Estimated by a model fitted to DFT

{"formula": "rhombohedral LiPb(11-20)/orthorhombic AlGaN2(100) [wurtzite (11-20)]", "xc": "ML-r2SCAN+rVV10", "remark": "this method failed a lab check: work of separation", "W_sep [J m-2]": 1.12}